crystal	space group	functional	shear modulus [GPa]
Sr$_{14}$La$_{2}$Ga$_{7}$Ag$_{8}$Hg	Amm2	ML-r2SCAN	15.4
BaPdScSe$_{3}$	Pnma	ML-r2SCAN+rVV10	23.7